Machine-learning estimates, not calculations

{"compound": "Cd(0001)/IrO2(110)", "method": "estimated r2SCAN+rVV10", "remark": "this method has passed no lab check, and failed one on pairs that react", "interfacial work of separation [J/m²]": 1.8}
{"compound": "trigonal SiO2(01-11) with a Cr2AlC(0001) overlayer", "method": "estimated r2SCAN+rVV10", "remark": "this method failed a lab check: work of separation", "interfacial work of separation [J/m²]": 2.37}
{"compound": "In(001) with a NbIr(101) overlayer", "method": "estimated r2SCAN+rVV10", "interfacial work of separation [J/m²]": 2.25}
{"compound": "Sm2O2Te(103) with an AlB2(0001) overlayer", "method": "estimated r2SCAN+rVV10", "remark": "this method failed a lab check: work of separation", "interfacial work of separation [J/m²]": 1.17}
{"compound": "Pm-3m SrHg(110) on I4/mcm W5Si3(110)", "method": "estimated r2SCAN+rVV10", "interfacial work of separation [J/m²]": 2.06}
{"compound": "YAg(110) with a CoSi(110) overlayer", "method": "estimated r2SCAN+rVV10", "interfacial work of separation [J/m²]": 2.96}
{"compound": "Ni(111)/Re-terminated ReB2(0001)", "method": "estimated r2SCAN+rVV10", "remark": "this method has passed no lab check, and failed one on pairs that react", "interfacial work of separation [J/m²]": 5.16}
{"compound": "Cs2PtCl6(100) with a NaI(100) overlayer", "method": "estimated r2SCAN+rVV10", "interfacial work of separation [J/m²]": 0.11}
{"compound": "CoAl2O4(100) with a Rh2P(100) overlayer", "method": "estimated r2SCAN+rVV10", "remark": "this method failed a lab check: work of separation", "interfacial work of separation [J/m²]": 2.15}
{"compound": "Gd3BiO3(100) with a Ni3Sn4(001) overlayer", "method": "estimated r2SCAN+rVV10", "remark": "this method failed a lab check: work of separation", "interfacial work of separation [J/m²]": 1.34}
{"compound": "TbZn(110) with a Sc3InN(110) overlayer", "method": "estimated r2SCAN+rVV10", "interfacial work of separation [J/m²]": 2.22}
{"compound": "La(001) on LaPO4(001) (monazite structure)", "method": "estimated r2SCAN+rVV10", "remark": "this method failed a lab check: a work of adhesion's change between two substrates", "interfacial work of separation [J/m²]": 1.05}